Learned estimates of DFT results for known or invented materials.

Zn₂Ba₂As₂O (#194) by ML-r2SCAN => electron effective mass m* 0.162 mₑ
ScTlFr₂Br₆ (#225) by ML-r2SCAN+rVV10 => electron effective mass m* 3.1 mₑ
GaMn₃As₃O₁₂ (#2) by ML-r2SCAN => electron effective mass m* 0.45 mₑ
Nb₄Ca₅O₁₅ (#2) by ML-r2SCAN => electron effective mass m* 1.93 mₑ